This document contains no calculations or measurements, only machine-learned estimates of what each named method would give. Some random noise has been added.

In the case of the CuZn(110)/HfO2(111) (baddeleyite structure) junction incorporating an amount of Cl equivalent to 0.25 ML (remark: this method failed a lab check: a work of adhesion's change between two substrates), the relaxed work of separation (impurity left on the energetically preferred surface) from ML-r2SCAN+rVV10 is 0.9 J/m².
The short answer is that the ML-DFT (r2SCAN) relaxed work of separation (impurity left on the energetically preferred surface) for Au(001) on Y2SiO5(-111) (X2 oxyorthosilicate structure) with Al at a dose of 1.3e15 cm^-2 trapped beneath the film (remark: not checked against measurements) is about 0.7 J/m².
Within the ML-r2SCAN+rVV10 approximation, the work of separation for Ce(111) on TiSi2(111) (C54 structure) with O impurities at 5.2e14 cm⁻² where the two meet (remark: this method has passed no lab check, and failed one on pairs that react) takes the value about 2.23 J/m².
In this work, the work of separation for La(111)/Hf-terminated HfB2(0001) (aluminium diboride structure) with B at 6.5 atoms per nm² between film and substrate (remark: this method has passed no lab check, and failed one on pairs that react) at the ML-r2SCAN+rVV10 level is about 3.5 J/m².
Within the ML-r2SCAN+rVV10 approximation, the work of separation for Cr(110)/MgO(110) (rock salt structure) with S at 0.50 monolayer coverage between film and substrate (remark: this method failed a lab check: a work of adhesion's change between two substrates) takes the value about 0.69 J/m².
The ML-r2SCAN+rVV10 functional places the relaxed work of separation (impurity left on the energetically preferred surface) for Al(001) bonded to Al-terminated AlB2(0001) (aluminium diboride structure) with an amount of Mn equivalent to 0.82 ML in between (remark: this method has passed no lab check, and failed one on pairs that react) at 3.4 J/m².
In ML-r2SCAN+rVV10, the relaxed work of separation associated with RuAl(110)/SrHfO3(001) (orthorhombic perovskite structure) with B at 1/4 monolayer coverage between film and substrate (remark: this method failed a lab check: a work of adhesion's change between two substrates) is about 2.03 J/m².
Note that the ML-DFT (r2SCAN) relaxed film-substrate work of separation for an interface holding 1.1e15 H atoms per square centimetre between Cu(111) and B-terminated NbB2(0001) (aluminium diboride structure) (remark: not checked against measurements) is about 0.8 J/m².
